ML-r²SCAN+U+rVV10 gives triclinic Be2 Br2 Cr1 I6 V1 (space group P-1) a hole mass of 4.8 m_e.

ML-r²SCAN+rVV10 gives rhombohedral Hf1 Se3 Sr1 (space group R-3) a hole mass of 0.79 m_e.